{"formula": "Ba5U2Bi2B4Pb2O22", "sg": "#4", "xc": "ML-r²SCAN", "m_h* [m0]": 3.6}
{"formula": "Ce6PBr8", "sg": "#148", "case": "neutral V_Br center, under bromine-rich conditions", "xc": "ML-r2SCAN+rVV10", "ΔE_f [eV]": 3.88}
{"formula": "Sr2ScNbSiO8", "sg": "#39", "xc": "ML-r²SCAN", "rigidity modulus [GPa]": 65}
{"formula": "glassy Ge38Te35Se27", "xc": "ML-r²SCAN", "remark": "a learned potential made the glass", "static relative permittivity": 18.8}